# Predictions of a model fitted to DFT for possibly hypothetical materials

| Compound | Space group | Functional | Interband ε2 (1.25 eV) |
|---|---|---|---|
| CuIrAu | Cmcm | ML-DFT (r2SCAN) | 42.3 |